All values below are estimates from a machine-learned model of what the named method would give, not calculations or measurements. Some random noise has been added.

In the ML-HSE06 hybrid DFT description of a La<sub>Hf</sub>-Re<sub>Hf</sub> pair in monoclinic HfO<sub>2</sub>, the binding energy E<sub>b</sub> (positive means attraction) for neutral pair from neutral constituents is 1.32 eV.
Using ML-HSE06 hybrid DFT, we find that the pair binding energy for neutral defects (positive means attraction) for the Ga_{Si}–Sr_{Si} pair in 3C-silicon carbide is about 0.2 eV.
In the ML-HSE06 hybrid DFT description of a complex of substitutional Hf on the W site and the O_Se substitutional defect at nearest-neighbour separation in 1L tungsten diselenide, the neutral-pair binding energy (positive when the pair is more stable than its separate neutral parts) is 1.2 eV.
The value we adopt for the ML-r2SCAN meta-GGA dopant segregation energy of O at an interstitial site at the boundary between SiGe(001) and a film of antimony (remark: an idealized interface) is about -0.44 eV.
Within ML-HSE06 hybrid DFT, the pairwise binding energy for the nearest-neighbour configuration of one N atom adsorbed on the sheet and a vacant Mo site in 1L molybdenum diselenide (remark: all defects neutral) comes to 1.7 eV.
For the P_Si substitutional defect at the interface of silicon(001) with an overlayer of ScPt3 (remark: an idealized interface), we find the ML-r2SCAN meta-GGA bulk-to-interface transfer energy (dopant energy at the best interface site minus that in the semiconductor) to be -0.9 eV.
Q: What is the ML-r2SCAN meta-GGA work of separation (relaxed, with the impurity staying on whichever surface gives the lower energy) for niobium(110) on yttrium fluoride (010) with N at 6.0 atoms per nm² trapped beneath the film (remark: not checked against measurements)? A: about 0.7 J/m².
The short answer is that the ML-HSE06 hybrid DFT binding energy (energy released on pairing) for neutral pair from neutral constituents for the iron–ruthenium complex (Fe_{i}–Ru_{In}) in bixbyite diindium trioxide is 0.9 eV.
At the ML-r2SCAN meta-GGA level, the work of adhesion (energy per area to part the interface into relaxed surfaces, leaving the impurity where the energy is lower) for VSi-ended trivanadium silicide (001) covered first with C at 4.6 atoms per nm² and then with chromium(110) (remark: not checked against measurements) is 4.6 J/m².
ML-r2SCAN+rVV10 puts the separation energy per unit area (after relaxation, impurity kept on the side that minimizes the energy) for niobium(110)/PtCoO2(01-12) with N at an areal density of 7.2 nm^-2 between film and substrate (remark: this method has passed no lab check, and failed one on pairs that react) at about 2.75 J/m².
At the ML-HSE06 hybrid DFT level, the defect binding energy (pair and separate parts all uncharged, positive means bound) for the first-neighbour pair formed by Si at a site normally held by Te and one Mo atom adsorbed on the sheet in 1L molybdenum ditelluride is 0.78 eV.
We consider niobium digermanide on silicon(111) with Ni at an interstitial site at the interface (remark: an idealized interface), for which the ML-r2SCAN meta-GGA interface segregation energy (lowest-energy interface site minus semiconductor bulk site) is about -1.8 eV.
For a pair made of a Cr interstitial and a Ti interstitial in Ge (germanium), ML-HSE06 hybrid DFT gives the binding energy of the complex (neutral pair from neutral constituents, positive means attraction) as about 1.7 eV.
What does ML-r2SCAN+rVV10 give for the relaxed work of separation (cost per unit area of detaching the film, with the impurity on the more favourable face) of copper(111)/molybdenum diboride (10-14) with S at an areal density of 12.8 nm^-2 between film and substrate (remark: this method has passed no lab check, and failed one on pairs that react)? 1.00 J/m².
When F occupying one Se site with a single N adatom as its nearest neighbour in 1L molybdenum diselenide is treated with ML-HSE06 hybrid DFT, the defect binding energy (pair and separate parts all uncharged, positive means bound) is 0.69 eV.
We report the ML-HSE06 hybrid DFT incremental binding energy (separate cluster and interstitial minus the combined complex, all neutral) for a dopant-vacancy complex of composition B3V in diamond cubic Si (Fd-3m) with one Zr atom in an interstitial position attached as 4.9 eV.
In the ML-r2SCAN meta-GGA description of the iridium(001)/iridium oxide (101) junction incorporating 1.1e15 N atoms per square centimetre (remark: not checked against measurements), the relaxed separation work (lower of the values for leaving the impurity on the film or on the substrate) is 0.4 J/m².
